Output of a DFT surrogate for materials that may not exist (not calculations).

Q: What does ML-DFT-r2SCAN give for Sn₃AlIr₂Ba₂ (Cm, monoclinic)?
A: The plasmonic quality factor −ε_1/ε_2 at 633 nm is 0.11.

Task: estimate the ML-DFT-r2SCAN result for WSr₂Ta₅ (Pbam, orthorhombic).
Answer: plasmonic quality factor −ε_1/ε_2 at 633 nm 0.08

Task: estimate the ML-DFT-r2SCAN result for WAg₂Pd₅ (I4/mmm, tetragonal).
Answer: plasmonic quality factor −ε_1/ε_2 at 633 nm 0.18

Task: estimate the ML-DFT-r2SCAN result for Bi₂ReNi (P3̄m1, trigonal).
Answer: plasmonic quality factor −ε_1/ε_2 at 633 nm 0.22

Q: What does ML-DFT-r2SCAN give for AgMg₄Nd (F4̄3m, cubic)?
A: The plasmonic quality factor −ε_1/ε_2 at 633 nm is 0.50.

Q: What does ML-DFT-r2SCAN give for Al₂Au₄Ga₃ (C2/m, monoclinic)?
A: The plasmonic quality factor −ε_1/ε_2 at 633 nm is 0.58.

Task: estimate the ML-DFT-r2SCAN result for Sc2Au4InGe3 (P-4m2).
Answer: plasmonic quality factor −ε_1/ε_2 at 633 nm 0.04

Task: estimate the ML-DFT-r2SCAN result for AlGa₄Zn (C2/c, monoclinic).
Answer: plasmonic quality factor −ε_1/ε_2 at 633 nm 1.87

Q: What does ML-DFT-r2SCAN give for CsK7Al2O (Pm)?
A: The plasmonic quality factor −ε_1/ε_2 at 633 nm is 1.14.

Task: estimate the ML-DFT-r2SCAN result for Ag₂Cu₂Tl₂O (Imma, orthorhombic).
Answer: plasmonic quality factor −ε_1/ε_2 at 633 nm 0.21

Q: What does ML-DFT-r2SCAN give for Sb₂RuSi (P2₁/m, monoclinic)?
A: The plasmonic quality factor −ε_1/ε_2 at 633 nm is 0.04.

Task: estimate the ML-DFT-r2SCAN result for Sn₃GaRh₄Sr₂ (P4̄m2, tetragonal).
Answer: plasmonic quality factor −ε_1/ε_2 at 633 nm 0.44

Task: estimate the ML-DFT-r2SCAN result for Ca3NiIn2 (P4/mmm).
Answer: plasmonic quality factor −ε_1/ε_2 at 633 nm 0.75

Task: estimate the ML-DFT-r2SCAN result for CuPd2P2 (I4/mmm).
Answer: plasmonic quality factor −ε_1/ε_2 at 633 nm 0.21

Q: What does ML-DFT-r2SCAN give for La8Ta9Al3PdPt3 (P4/nmm)?
A: The plasmonic quality factor −ε_1/ε_2 at 633 nm is 0.14.

Q: What does ML-DFT-r2SCAN give for La₂Sb₂Sn (P4/mbm, tetragonal)?
A: The plasmonic quality factor −ε_1/ε_2 at 633 nm is 0.02.

Q: What does ML-DFT-r2SCAN give for HoAuZn (P-6m2)?
A: The plasmonic quality factor −ε_1/ε_2 at 633 nm is 1.01.

Q: What does ML-DFT-r2SCAN give for Sc4RhSb12 (Im-3m)?
A: The plasmonic quality factor −ε_1/ε_2 at 633 nm is 0.12.

Task: estimate the ML-DFT-r2SCAN result for Ru₃Mo₂Ag₃ (Pmm2, orthorhombic).
Answer: plasmonic quality factor −ε_1/ε_2 at 633 nm 0.11

Task: estimate the ML-DFT-r2SCAN result for Ag₁₁La₃ (Immm, orthorhombic).
Answer: plasmonic quality factor −ε_1/ε_2 at 633 nm 0.79

Q: What does ML-DFT-r2SCAN give for Au₂GaIn₅Sr₅ (P3, trigonal)?
A: The plasmonic quality factor −ε_1/ε_2 at 633 nm is 0.32.

Task: estimate the ML-DFT-r2SCAN result for Bi₃Co₂Mg₈ (P4/nbm, tetragonal).
Answer: plasmonic quality factor −ε_1/ε_2 at 633 nm 0.05

Task: estimate the ML-r2SCAN+rVV10 result for BiIn₂Cd₄Sb₅ (P4/nmm, tetragonal).
Answer: plasmonic quality factor −ε_1/ε_2 at 633 nm 0.13

Task: estimate the ML-DFT-r2SCAN result for Ir2HfAl (I4/mmm).
Answer: plasmonic quality factor −ε_1/ε_2 at 633 nm 0.00

Task: estimate the ML-DFT-r2SCAN result for ZrHf₂N₂ (R3m, rhombohedral).
Answer: plasmonic quality factor −ε_1/ε_2 at 633 nm 0.11

Task: estimate the ML-DFT-r2SCAN result for WTiSe₄ (Pmmn, orthorhombic).
Answer: plasmonic quality factor −ε_1/ε_2 at 633 nm 0.01

Task: estimate the ML-DFT-r2SCAN result for Ca3Rh2Zn9 (Immm).
Answer: plasmonic quality factor −ε_1/ε_2 at 633 nm 0.80

Q: What does ML-DFT-r2SCAN give for In₈CoTm₂ (P4/mmm, tetragonal)?
A: The plasmonic quality factor −ε_1/ε_2 at 633 nm is 0.20.

Task: estimate the ML-DFT-r2SCAN result for Sc₆Y₂La (P6/mmm, hexagonal).
Answer: plasmonic quality factor −ε_1/ε_2 at 633 nm 0.17

Q: What does ML-DFT-r2SCAN give for Mg3Zn4 (P63/m)?
A: The plasmonic quality factor −ε_1/ε_2 at 633 nm is 1.74.

Q: What does ML-DFT-r2SCAN give for PdCo₂ScZr₃ (P1̄, triclinic)?
A: The plasmonic quality factor −ε_1/ε_2 at 633 nm is 0.05.

Task: estimate the ML-DFT-r2SCAN result for ZnPt₁₄Pd (Amm2, orthorhombic).
Answer: plasmonic quality factor −ε_1/ε_2 at 633 nm 0.98